Task: estimate the ML-r²SCAN result for RbLiSe [P4/nmm].
Answer: frequency of the highest polar LO mode 369 cm-1

Q: What does ML-r²SCAN give for ScB4 [C2/m]?
A: The net magnetic moment μ is 0.000 μ_B/atom.

Task: estimate the ML-r²SCAN shifted to the HSE06 gap result for Na$_3$Ca$_2$PaO$_6$ [Fddd].
Answer: Δn at 589 nm 0.029

Task: estimate the ML-r²SCAN+rVV10 result for Ag3PuBr8 [R-3m].
Answer: CIELAB lightness 41.3

Task: estimate the ML-r²SCAN+U result for Mg$_4$WMoO$_8$ [C2/m] (T/K = 300).
Answer: κ$_L$,c 11.0 W m-1 K-1

Q: What does ML-r²SCAN shifted to the HSE06 gap + spin-orbit coupling give for La$_3$YO$_6$ [R$\bar{3}$]?
A: The index of refraction at 589 nm is 1.97.

Q: What does ML-r²SCAN give for Ca$_2$AuAl$_3$Ge$_4$ [P$\bar{4}$m2]?
A: The solar energy absorption of an opaque layer is 42.0 %.

Task: estimate the ML-HSE06 result for CaLa$_4$Al$_4$TiO$_{15}$ [Cmmm].
Answer: predicted energy gap including spin-orbit interaction 4.29 eV

Q: What does ML-r²SCAN+rVV10 give for the interface between Ta(110) and WB(112) (α-MoB type) (remark: this method failed a lab check)?
A: The angle of contact is 37 °.

Task: estimate the ML-r²SCAN result for YCu$_2$Si$_2$ [I4/mmm].
Answer: interband ε$_2$ at 3 eV 13.9

Q: What does ML-r²SCAN give for Ca$_2$NiPd$_3$As$_4$ [P$\bar{4}$m2]?
A: The maximum plasma frequency is 4.34 eV.

Task: estimate the ML-r²SCAN result for Ce2MnS4 [Fdd2, #43].
Answer: electron DOS mass m$_{de}$ 2.52 m_e

Q: What does ML-r²SCAN give for La$_2$ScMg [Imm2]?
A: The θ$_{Debye}$ is 214 K.

Q: What does ML-r²SCAN give for YCoSi$_3$ [Cmmm]?
A: The resistivity scaling figure of merit ρλ for the best axis is 11.9 ×10⁻¹⁶ Ω m².

Task: estimate the ML-r²SCAN result for MoRh3Zn2 [P4/mmm].
Answer: C11 369 GPa

Q: What does ML-r²SCAN+rVV10 give for PdSn3As [C2/m]?
A: The resistivity–mean free path product (ρλ) is 24.1 ×10⁻¹⁶ Ω m².

Task: estimate the ML-r²SCAN result for TlHfSb [Amm2].
Answer: ε$_1$ at 633 nm 1.4

Task: estimate the ML-r²SCAN result for Ca$_3$Pd$_4$Ga$_4$ [C2/m].
Answer: interband ε$_2$ at 1.5 eV 19.7

Task: estimate the ML-r²SCAN result for Ti$_4$Sn$_2$MoRh$_{10}$ [P4/mmm].
Answer: ratio of absorption cross-section to particle volume for a small sphere suspended in water at wavelengths of 400 to 700 nm 8.10 μm²/μm³

Q: What does ML-r²SCAN+rVV10 give for rock-salt thulium monophosphide?
A: The phonon band centre is 193 cm-1.

Q: What does ML-r²SCAN+rVV10 give for Na2CuSb [Cmcm]?
A: The longitudinal sound velocity is 3.65 km/s.

Task: estimate the ML-r²SCAN+rVV10 result for Eu$_8$Bi$_3$Sb$_3$ [C2].
Answer: Poisson's ratio ν 0.244

Task: estimate the ML-r²SCAN result for ScCo$_5$Zn$_7$ [Imm2].
Answer: ε$_1$ at 633 nm -5.0

Task: estimate the ML-r²SCAN+rVV10 result for SrDy2Sn3Bi3 [R-3m].
Answer: interband ε$_2$ at 2 eV 18.0

Q: What does ML-r²SCAN give for Y$_2$F$_2$Mn$_3$ [Cmcm]?
A: The interband ε$_2$ at 0.75 eV is 20.1.

Task: estimate the ML-HSE06 result for Sc$_4$SeS$_5$ [Cm].
Answer: predicted energy gap including spin-orbit interaction 1.19 eV

Task: estimate the ML-r²SCAN+rVV10 result for rhombohedral GaGeTe(0001) deposited on tetragonal InGaSb$_2$(001) [zincblende (100)].
Answer: interfacial dipole energy -0.22 eV

Task: estimate the ML-r²SCAN+D4 result for Y8Te9Se3 [P1].
Answer: atomic volume 32.5 A^3/atom

Task: estimate the ML-r²SCAN+rVV10 result for Y5InTi2 [Pbam].
Answer: atomisation energy per atom including spin-orbit effects 4.31 eV/atom

Q: What does ML-r²SCAN+rVV10 give for MgSe (magnesium selenide) [F$\bar{4}$3m]?
A: The Θ$_D$ from the first moment of the phonon DOS is 370 K.

Q: What does ML-r²SCAN give for Hf$_3$Sn [Cmcm]?
A: The interband ε$_2$ at 1.25 eV is 30.3.

Q: What does ML-r²SCAN give for Si$_2$Ni$_{10}$Pd$_9$ [I2$_1$3]?
A: The R(650 nm) is 66.5 %.